Formula	Space group	Theory	Birefringence
monoclinic MgCu10Bi3P3O21	No. 15	ML-r2SCAN and HSE06	0.083
monoclinic FrAuCl4	No. 15	ML-r2SCAN and r2SCAN+rVV10	0.194
PdO2	C2/c	ML-r²SCAN	0.752
monoclinic Ac2ZnTiO6	No. 14	ML-PBE0, of the electrons alone, at long wavelengths	0.019
trigonal Ba3SrY3InSn2O12	No. 164	ML-r2SCAN and PBEsol+U	0.048
tetragonal PtZn2O4	No. 141	ML-HSE	0.118
tetragonal PdPt4S5	No. 84	ML-r2SCAN and r2SCAN+rVV10	0.227
rhombohedral Na2BiSbO6	No. 146	ML-r²SCAN	0.198
tetragonal Ga2InO4	No. 88	ML-HSE	0.055
tetragonal Rb5Ba2Sb4AtPb2	No. 117	ML-r²SCAN	0.312
monoclinic Ba2Sr3MgTe6	No. 12	ML-r2SCAN and r2SCAN+rVV10	0.013
monoclinic BaAs2O4	No. 12	ML-HSE	0.166
triclinic CoIn7V8O28	No. 1	ML-r2SCAN+U and HSE06	0.159
hexagonal CaNiO3	No. 194	ML-r2SCAN+U and HSE06	0.694
orthorhombic As2O5	No. 55	ML-HSE	0.095
monoclinic Sr2Hf3O8	No. 12	ML-HSE	0.129
monoclinic NaSrFeWO6	No. 4	ML-HSE	0.025
triclinic Ac2O2(TeO3)	No. 1	ML-r2SCAN, of the electrons alone, at long wavelengths	0.075
Hf2N2P	P-3m1	ML-r²SCAN	0.093
monoclinic MgCoF5	No. 15	ML-HSE	0.076
orthorhombic CsTe2F6	No. 19	ML-HSE	0.117
orthorhombic Ra2Mg3CaTe6	No. 33	ML-HSE	0.031
monoclinic NdAgSeS	No. 4	ML-HSE	0.120
monoclinic SrCa3V8O24	No. 12	ML-HSE	0.105
triclinic ReH17C11SCl2O7	No. 2	ML-HSE	0.136
MnGeO3	Pnma	ML-HSE06, on the structure from r2SCAN+U, of the electrons alone, at long wavelengths	0.018
rhombohedral La3SeS2F3	No. 148	ML-r²SCAN	0.068
triclinic NbAg2P4Cl3O12	No. 2	ML-r2SCAN, of the electrons alone, at long wavelengths	0.096
monoclinic Pb2VF8	No. 12	ML-r2SCAN+U and HSE06	0.060
hexagonal RbCu2ScB2S6	No. 176	ML-HSE06, of the electrons alone, at long wavelengths	0.534
monoclinic GdWBO6	No. 4	ML-HSE	0.054
SnMoO4	Pna21	ML-r2SCAN, of the electrons alone, at long wavelengths	0.233